Machine-learning estimates, not calculations

## Cd(0001) on Al2O3(11−20) (corundum structure)
ML-predicted r²SCAN+rVV10 results
remark: this method failed a lab check: a work of adhesion's change between two substrates
ideal work of separation (W_sep): 0.5 J/m^2